Machine-learning estimates, not calculations

OsAl₂ (001) (I4/mmm)/YPtSb (110) (F4̄3m) junction by surrogate r2SCAN+rVV10 → work of separation 2.35 J/m²
I4/mmm MoSi2(101) on Im-3m Nb(110) by surrogate r2SCAN+rVV10 → work of separation 4.35 J/m²
Ti₂AlC (0001) (P6₃/mmc)/Mo (110) (Im3̄m) junction by surrogate r2SCAN+rVV10 → work of separation 4.89 J/m²
Pnma ZrGe(001) on P63/mmc ScTe(10-10) by surrogate r2SCAN+rVV10 → work of separation 0.94 J/m²
Pm-3m ScPt(110) on R-3m Sr3P2O8(0001) by surrogate r2SCAN+rVV10 (remark: this method failed a lab check: work of separation) → work of separation 1.2 J/m²
P63/mmc K3P(10-10) on R-3m Al4C3(0001) by surrogate r2SCAN+rVV10 → work of separation 0.34 J/m²
Fm-3m YSe(100) on R-3m MoB2(01-12) by surrogate r2SCAN+rVV10 → work of separation 2.2 J/m²
TaSe₃ (001) (P2₁/m)/NbRh₃ (111) (Pm3̄m) junction by surrogate r2SCAN+rVV10 → work of separation 2.19 J/m²